crystal & functional & remark & result \\
\hline
tetragonal PbClF(001)/cubic CrN(100) interface & ML-r²SCAN+rVV10 with HSE06 band edges & - & band offset VBM(PbClF) − VBM(CrN) -3.23 eV \\
Hg$_{0.6875}$Zn$_{0.1875}$Cd$_{0.125}$Te–Hg$_{x}$Mg$_{1-x}$Te (x = 0.5625) heterointerface, pseudomorphic on CdTe(001) & ML-HSE06+SOC & this method failed a lab check & band offset VBM(Hg$_{0.6875}$Zn$_{0.1875}$Cd$_{0.125}$Te) − VBM(Hg$_{0.5625}$Mg$_{0.4375}$Te) 0.34 eV \\